About these data: all values are estimated by a machine-learned model of the named method and are neither calculated nor measured. Some random noise has been added.

At the ML-predicted r2SCAN level, the work of separation after relaxation for Nb2O5(111) (B-type pentoxide structure) covered first with 12.9 atoms/nm² of H and then with Pt(111) (remark: not checked against measurements) is about 0.28 J/m².
The ML-predicted r2SCAN result for the relaxed separation energy per unit area of an interface holding H impurities at 7.8e14 cm⁻² between Al3Sc(111) and FeB-type TiSi(001) (remark: not checked against measurements) is 1.5 J/m².
Here the relaxed work of separation for an interface holding N at 0.27 monolayer coverage between Fe(110) and La-ended X1 oxyorthosilicate-type La2SiO5(010) (remark: this method failed a lab check: a work of adhesion's change between two substrates) is given by ML-predicted r2SCAN+rVV10 as 1.1 J/m².
We consider the Cd(0001)/lithium niobate-type LiNbO3(11-20) junction incorporating an amount of F equivalent to 2/3 ML (remark: not checked against measurements), for which the ML-predicted r2SCAN film-substrate work of separation (including relaxation, with the impurity remaining on the surface where it is more stable) is 1.1 J/m².
The ML-predicted r2SCAN value of the film-substrate work of separation (including relaxation, with the impurity remaining on the surface where it is more stable) for the Co(0001)/Sn-ended orthorhombic perovskite-type SrSnO3(010) interface with a sheet density of 1.3e15 Zr atoms per cm² (remark: not checked against measurements) is about 4.7 J/m2.
Modelling NiAl(110) bonded to VSi-ended A15-type V3Si(001) with an amount of B equivalent to 0.71 ML in between (remark: this method has passed no lab check, and failed one on pairs that react) with ML-predicted r2SCAN+rVV10, one finds that the relaxed separation work (lower of the values for leaving the impurity on the film or on the substrate) is 3.2 J/m².
ML-predicted r2SCAN puts the interfacial work of separation for Sn(100) deposited over C at a dose of 1.2e15 cm^-2 on Fe2P-type Pd2Si(11-21) (remark: not checked against measurements) at about 0.76 J/m².
Property: interfacial work of separation; system: the Al(111)/MoO2(010) (tugarinovite structure) interface after the addition of an amount of P equivalent to 0.62 ML (remark: this method has passed no lab check, and failed one on pairs that react); ML-predicted r2SCAN+rVV10 value: 2.5 J/m2.
The ML-predicted r2SCAN+rVV10 data give the separation energy per unit area (after relaxation, impurity kept on the side that minimizes the energy) for the Ta(110)/baddeleyite-type HfO2(001) junction incorporating Cl at 1 monolayer coverage (remark: this method failed a lab check: a work of adhesion's change between two substrates) as about 0.69 J/m².
Applied to the Al(111)/TaB(111) (CrB structure) stack with Cl at 13.5 atoms per nm² between the layers (remark: this method has passed no lab check, and failed one on pairs that react), ML-predicted r2SCAN+rVV10 gives the relaxed film-substrate work of separation as about 1.3 J/m².
Based on ML-predicted r2SCAN, the work of separation (relaxed, with the impurity staying on whichever surface gives the lower energy) for Rh(111) bonded to O-ended PdCoO2(0001) (delafossite structure) with 1.3e15 atoms/cm² of B in between (remark: not checked against measurements) is estimated at 3.93 J/m².
Turning to the Rh(001)/HfO2(001) (tetragonal zirconia structure) interface after the addition of F at a dose of 9.4e14 cm^-2 (remark: not checked against measurements), the ML-predicted r2SCAN work of adhesion (energy per area to part the interface into relaxed surfaces, leaving the impurity where the energy is lower) amounts to 1.23 J/m2.
If you need the relaxed work of separation (cost per unit area of detaching the film, with the impurity on the more favourable face) for the Sn(100)/C40-type TaSi2(10-11) junction incorporating B impurities at 1.4e15 cm⁻² (remark: this method has passed no lab check, and failed one on pairs that react), ML-predicted r2SCAN+rVV10 gives about 0.7 J/m2.
If ML-predicted r2SCAN is used for the Ce(111)/C54-type TiSi2(111) stack with Mg at a dose of 3.7e14 cm^-2 between the layers (remark: not checked against measurements), the resulting work of adhesion (energy per area to part the interface into relaxed surfaces, leaving the impurity where the energy is lower) is 2.0 J/m².
According to ML-predicted r2SCAN+rVV10, the impurity-modified work of separation for CuZn(110) on Ni2B(101) (CuAl2 structure) with Cl at a coverage of 3/4 ML trapped beneath the film (remark: this method has passed no lab check, and failed one on pairs that react) equals about 1.7 J/m².
When a layer of Cu(001) on a substrate of fluorite-type CaF2(111) with an amount of Mn equivalent to 1/4 ML sandwiched between them (remark: this method failed a lab check: a work of adhesion's change between two substrates) is treated with ML-predicted r2SCAN+rVV10, the work of separation (relaxed, with the impurity staying on whichever surface gives the lower energy) is 0.92 J/m².
For the Ir(111)/Al-ended 312 MAX-type Ti3AlC2(0001) stack with 1/3 ML of C between the layers (remark: this method has passed no lab check, and failed one on pairs that react), the work of separation (relaxed separated slabs minus the joined interface, per unit area, with the impurity on its preferred side) expected from ML-predicted r2SCAN+rVV10 is about 3.7 J/m².
